Estimates from a network trained on simulations for real and hypothetical materials (not first-principles results).

| Formula | Symmetry | Functional | Spin polarisation at Fermi level [%] |
|---|---|---|---|
| Ba4PtCuCr2 | P-6m2 | ML-r²SCAN+rVV10 | 1 |